Surrogate-model predictions

Crystal  Symmetry  Case  Theory  Result
ZnO  P63mc  Sc(i)^+3, wurtzite  ML-r2SCAN  migration barrier 1.2 eV
AlN  P63mc  Bi atom at an interstitial site with charge +3, wurtzite  ML-predicted HSE06  migration enthalpy 1.73 eV